Machine-learning estimates, not calculations

Na(110)/CeO2(110); ML-predicted r²SCAN+rVV10 (remark: this method failed a lab check: a work of adhesion's change between two substrates); reversible work per unit area to separate the interface into two free surfaces 1.2 J/m²
Pnma Pt3Ge2(001) on I4/mmm TiGa3(101); ML-predicted r²SCAN+rVV10; work per unit area to separate the interface into two free surfaces 2.3 J/m²
Fm-3m CoSi2(110) on Pm-3m LuMg(100); ML-predicted r²SCAN+rVV10; work per unit area to separate the interface into two free surfaces 3.7 J/m²
Fm-3m Rh(100)/Im-3m W(111) interface; ML-predicted r²SCAN+rVV10; work per unit area to separate the interface into two free surfaces 5.5 J/m²
P63/m Ti3Se4(10-10) on Fddd TiSi2(111); ML-predicted r²SCAN+rVV10; work per unit area to separate the interface into two free surfaces 1.5 J/m²
I-43d Y2C3(100)/P-6m2 WC(10-10) interface; ML-predicted r²SCAN+rVV10; work per unit area to separate the interface into two free surfaces 3 J/m²
Pm-3m Ba3SnO(110) on P-6m2 WC(11-20); ML-predicted r²SCAN+rVV10; work per unit area to separate the interface into two free surfaces 1.3 J/m²
Cmcm BaPd(010)/I4/mmm MoSi2(001) interface; ML-predicted r²SCAN+rVV10; work per unit area to separate the interface into two free surfaces 1.6 J/m²
P21/c MoO2(10-1) on Pm-3m YAg(110); ML-predicted r²SCAN+rVV10; work per unit area to separate the interface into two free surfaces 2.7 J/m²
Pmmn Ag3Sn(100)/Pm-3m PdCu3(100) interface; ML-predicted r²SCAN+rVV10; work per unit area to separate the interface into two free surfaces 2.7 J/m²
Pm-3m ScPt3(110)/P-421c Pd4Se(100) interface; ML-predicted r²SCAN+rVV10; work per unit area to separate the interface into two free surfaces 3.7 J/m²
R-3m PdCoO2(0001)/Im-3m Fe(110) interface; ML-predicted r²SCAN+rVV10; work per unit area to separate the interface into two free surfaces 5.1 J/m²
P63/mmc Nd(0001)/Fd-3m YRh2(100) interface; ML-predicted r²SCAN+rVV10; work per unit area to separate the interface into two free surfaces 3 J/m²
P-31c Ti6O(0001)/P42/nmc HfO2(001) interface; ML-predicted r²SCAN+rVV10 (remark: this method failed a lab check: work of separation); work per unit area to separate the interface into two free surfaces 3.2 J/m²
P6/mmm YCo5(0001)/Pm-3m Ba3SnO(111) interface; ML-predicted r²SCAN+rVV10; work per unit area to separate the interface into two free surfaces 2.4 J/m²
P-3m1 Ta2C(10-10)/P-6m2 WC(10-10) interface; ML-predicted r²SCAN+rVV10; work per unit area to separate the interface into two free surfaces 5.9 J/m²